ordered Al1.5Ga0.5Cu (Cmcm, no. 63)
functional: ML-DFT-r2SCAN
shear modulus: 51 GPa

Al5 As1 N4 (130) (Cmc2_1, no. 36)
functional: ML-DFT-r2SCAN
ionization potential: 5.26 eV

Ga2 Hg1 O4 (R-3, no. 148)
functional: ML-DFT-r2SCAN
shear modulus: 21.5 GPa

AlHf4N3 (I4122)
functional: ML-DFT-r2SCAN
resistivity at 300 K: 49 μΩ cm

Ti2RuRh2Sb2 (R3m)
functional: ML-DFT-r2SCAN
shear modulus: 64 GPa

BeCu/F-terminated diamond (111) stack
functional: ML-DFT-r2SCAN
interface energy: -4.29 J/m²

Au3 Cs3 O6 Pb1 (101) (P-1, no. 2)
functional: ML-DFT-r2SCAN
surface energy: 0.24 J/m²

Hf2 Nb1 Si3 Tc2 Zr1 (C222, no. 21)
functional: ML-DFT-r2SCAN
predicted band gap: 0.00 eV

Y2O3 (110) with a Cu3Au (111) overlayer
functional: ML-r2SCAN+rVV10
remark: this method failed a lab check
work of separation: 1.12 J/m²

YGa2/Ge (111) stack
functional: ML-r2SCAN with HSE06 band edges
remark: this method failed a lab check
electron barrier: 0.38 eV

C12H12Cl3N2Sb (P-1)
functional: ML-r2SCAN+rVV10
bulk modulus: 14.7 GPa

amorphous Sn53Ga24In14Zn9 oxide
functional: ML-r2SCAN+rVV10
remark: a learned potential made the glass
Young's modulus: 124 GPa